In Dy₂P₁₇ the ML-estimated C11 is 110 GPa at room temperature.
Slide 4: MgPtCl₆ at a glance
ML-estimated bulk modulus K: 23.3 gigapascals
Short answer: ML-estimated shear modulus of GeO is 30 GPa.
The ML-estimated fundamental gap of KNiI₃ is 1.19 eV at ambient temperature.
The ML-estimated volume per atom V₀ of C₇H₂Cl₃N (room temperature) is 14.51 Å³.
# ML-estimated atomic volume Ω of Mn2C5S4O2: 18.48 Å³
The room-temperature ML-estimated cell parameter c of rhombohedral BiMo₁₆O₄₄ (R3̄, #148) is 12.51 angstroms.
Actually the ML-estimated characteristic Debye temperature of Ag₀.₈₈Sc₃O₀.₃₃N₃.₆₇ is 503 kelvins.
Short answer: ML-estimated lattice constant c of hexagonal YMn₀.₄₆Ti₀.₅₄O₃ (P6₃cm, #185) is 9.62 angstroms.
Under ambient conditions, Ag₆Co₂O₅ has an ML-estimated elastic constant C44 of 18 GPa.
Near room temperature, the ML-estimated static dielectric constant of Ba₂TbNbCe₀.₀₁₈O₅.₉₈₆S₀.₀₅ is 68.
Yes — the room-temperature ML-estimated highest phonon frequency of Sn₂Pt₃Se₆ is 220 cm⁻¹.